ML-r2SCAN+rVV10 predicts that monoclinic LiH9C5O2 (P21/c) has a mean electron effective mass of 3.8 electron masses.

ML-r2SCAN meta-GGA predicts that Al2O3-SiO2-WO3 glass (32.4 mol% SiO2 and 32.4 mol% WO3, balance Al2O3) (remark: a learned potential made the glass) has a static dielectric constant of 6.81.

ML-r2SCAN with HSE06 band edges gives P on Te's site in LaCuTeS (P21/c) (remark: further charges may be stable) a transition level above valence band (0/-1) of 0.01 eV.

ML-r2SCAN meta-GGA gives MoZn on a ZrO2 substrate (remark: a learned potential made the glass) a unrelaxed work of separation of 1.28 J/m².

ML-r2SCAN+rVV10 with HSE06 band edges predicts that tetragonal YSi2(101)/cubic RbGeI3(110) (remark: this method failed a lab check) has an electron barrier of 0.44 eV.

ML-r2SCAN+rVV10 gives rhombohedral KYSe2(0001) (R-3m) a surface energy of 0.60 J/m².

ML-r2SCAN+rVV10 gives amorphous Si81Ta19 oxide (remark: a learned potential made the glass) a density of 3.25 g/cm³.

ML-r2SCAN+rVV10 predicts that Hf0.64Te0.36O2 glass (remark: a learned potential made the glass) has a formation energy of -2.77 eV/atom.